β-Al1.25Ga0.75O3/β-Al1.5Ga0.5O3 on β-Al0.75In0.25GaO3(001); an ML model of a dielectric-dependent hybrid with spin–orbit coupling (remark: this method failed a lab check); electron barrier from the first layer into the second: 0.16 eV
KNbO3/Ba0.5Pb0.5Zr0.75Ti0.25O3 heterojunction grown on SrTiO3(001); an ML model of a dielectric-dependent hybrid with spin–orbit coupling (remark: this method failed a lab check); electron barrier from the first layer into the second: 1.29 eV
AgTaO3/Ba0.5Pb0.5TiO3 on SrTiO3(001); an ML model of a dielectric-dependent hybrid with spin–orbit coupling (remark: this method failed a lab check); electron barrier from the first layer into the second: -0.37 eV
PbZrxGe1−xO3 (x = 0.25)/BaTiO3 heterojunction grown on NdScO3(001); an ML model of a dielectric-dependent hybrid with spin–orbit coupling (remark: this method failed a lab check); electron barrier from the first layer into the second: -0.36 eV
SrHf0.25Sn0.75O3/Ba0.5Ca0.5TiO3 on PbTiO3(001); an ML model of a dielectric-dependent hybrid with spin–orbit coupling (remark: this method failed a lab check); electron barrier from the first layer into the second: -1.40 eV
KTaO3/BaHf0.5Sn0.5O3 on SrHfO3(001); an ML model of a dielectric-dependent hybrid with spin–orbit coupling (remark: this method failed a lab check); electron barrier from the first layer into the second: 2.76 eV
BaSn0.5Ti0.5O3/BaTiO3 on PbSnO3(001); an ML model of a dielectric-dependent hybrid with spin–orbit coupling (remark: this method failed a lab check); electron barrier from the first layer into the second: -1.22 eV
PbTiO3/LaAlxSc1−xO3 (x = 0.25) heterojunction grown on BiScO3(001); an ML model of a dielectric-dependent hybrid with spin–orbit coupling (remark: this method failed a lab check); electron barrier from the first layer into the second: 2.82 eV
β-(AlxGa1−x)2O3 (x = 0.375)/β-AlGaO3 heterojunction grown on β-Al0.25Ga1.75O3(001); an ML model of a dielectric-dependent hybrid with spin–orbit coupling (remark: this method failed a lab check); electron barrier from the first layer into the second: 0.28 eV
SrHfO3/SrSnO3 heterojunction grown on SrSnO3(001); an ML model of a dielectric-dependent hybrid with spin–orbit coupling (remark: this method failed a lab check); electron barrier from the first layer into the second: -2.30 eV
β-Ga2O3/β-(AlxGa1−x)2O3 (x = 0.625) heterojunction grown on β-Al1.5Ga0.5O3(−201); an ML model of a dielectric-dependent hybrid with spin–orbit coupling (remark: this method failed a lab check); electron barrier from the first layer into the second: 1.15 eV
CaZrxTi1−xO3 (x = 0.75)/PbTiO3 heterojunction grown on PbHf0.75Sn0.25O3(001); an ML model of a dielectric-dependent hybrid with spin–orbit coupling (remark: this method failed a lab check); electron barrier from the first layer into the second: -1.11 eV
La0.5Bi0.5Al0.25Sc0.75O3/KNbO3 heterojunction grown on SrTiO3(001); an ML model of a dielectric-dependent hybrid with spin–orbit coupling (remark: this method failed a lab check); electron barrier from the first layer into the second: -1.71 eV
KNbO3/KTaxSb1−xO3 (x = 0.75) heterojunction grown on CaZr0.5Ge0.5O3(001); an ML model of a dielectric-dependent hybrid with spin–orbit coupling (remark: this method failed a lab check); electron barrier from the first layer into the second: 0.90 eV
β-Al0.5In0.25Ga1.25O3/β-AlIn0.25Ga0.75O3 on β-Al1.25Ga0.75O3(001); an ML model of a dielectric-dependent hybrid with spin–orbit coupling (remark: this method failed a lab check); electron barrier from the first layer into the second: 0.38 eV
BaTiO3/BaZrxSn1−xO3 (x = 0.75) heterojunction grown on LaAl0.25Sc0.75O3(001); an ML model of a dielectric-dependent hybrid with spin–orbit coupling (remark: this method failed a lab check); electron barrier from the first layer into the second: 1.88 eV
LaScO3/SrSnO3 on Ba0.5Sr0.5TiO3(001); an ML model of a dielectric-dependent hybrid with spin–orbit coupling (remark: this method failed a lab check); electron barrier from the first layer into the second: -2.46 eV
SrxPb1−xSnO3 (x = 0.5)/PbHfxTi1−xO3 (x = 0.5) heterojunction grown on GdScO3(001); an ML model of a dielectric-dependent hybrid with spin–orbit coupling (remark: this method failed a lab check); electron barrier from the first layer into the second: 0.17 eV
LaAlxLu1−xO3 (x = 0.75)/KNbO3 heterojunction grown on LaInO3(001); an ML model of a dielectric-dependent hybrid with spin–orbit coupling (remark: this method failed a lab check); electron barrier from the first layer into the second: -3.09 eV
LaAlxLu1−xO3 (x = 0.25)/KxNa1−xSbO3 (x = 0.5) heterojunction grown on KTaO3(001); an ML model of a dielectric-dependent hybrid with spin–orbit coupling (remark: this method failed a lab check); electron barrier from the first layer into the second: -4.04 eV
KTaO3/Ba0.5Pb0.5Sn0.25Ti0.75O3 heterojunction grown on SrTiO3(001); an ML model of a dielectric-dependent hybrid with spin–orbit coupling (remark: this method failed a lab check); electron barrier from the first layer into the second: -0.13 eV
CaxPb1−xZrO3 (x = 0.5)/YInO3 heterojunction grown on SrTiO3(001); an ML model of a dielectric-dependent hybrid with spin–orbit coupling (remark: this method failed a lab check); electron barrier from the first layer into the second: -0.27 eV
β-Ga2O3/β-Al0.25Ga1.75O3 on β-Al1.5In0.5O3(001); an ML model of a dielectric-dependent hybrid with spin–orbit coupling (remark: this method failed a lab check); electron barrier from the first layer into the second: 0.19 eV
CaxPb1−xSnO3 (x = 0.5)/LaxY1−xScO3 (x = 0.5) heterojunction grown on BaTiO3(001); an ML model of a dielectric-dependent hybrid with spin–orbit coupling (remark: this method failed a lab check); electron barrier from the first layer into the second: 2.17 eV
β-AlGaO3/β-Al1.5Ga0.5O3 on β-In0.5Ga1.5O3(010); an ML model of a dielectric-dependent hybrid with spin–orbit coupling (remark: this method failed a lab check); electron barrier from the first layer into the second: 0.37 eV
BiGaO3/NaSbO3 heterojunction grown on BiScO3(001); an ML model of a dielectric-dependent hybrid with spin–orbit coupling (remark: this method failed a lab check); electron barrier from the first layer into the second: -1.63 eV
β-Al0.25In0.25Ga1.5O3/β-(AlxGa1−x)2O3 (x = 0.375) heterojunction grown on β-Al1.25In0.25Ga0.5O3(010); an ML model of a dielectric-dependent hybrid with spin–orbit coupling (remark: this method failed a lab check); electron barrier from the first layer into the second: 0.84 eV
NaSbO3/La0.5Bi0.5Al0.25Sc0.75O3 on SrZrO3(001); an ML model of a dielectric-dependent hybrid with spin–orbit coupling (remark: this method failed a lab check); electron barrier from the first layer into the second: 2.24 eV
SrHfxSn1−xO3 (x = 0.5)/LaInxLu1−xO3 (x = 0.5) heterojunction grown on SrTiO3(001); an ML model of a dielectric-dependent hybrid with spin–orbit coupling (remark: this method failed a lab check); electron barrier from the first layer into the second: 0.08 eV
KTaxNb1−xO3 (x = 0.5)/BaTiO3 heterojunction grown on SrZr0.5Sn0.5O3(001); an ML model of a dielectric-dependent hybrid with spin–orbit coupling (remark: this method failed a lab check); electron barrier from the first layer into the second: 0.10 eV
LaAlO3/Ca0.5Pb0.5Zr0.5Sn0.5O3 on BaTiO3(001); an ML model of a dielectric-dependent hybrid with spin–orbit coupling (remark: this method failed a lab check); electron barrier from the first layer into the second: -0.03 eV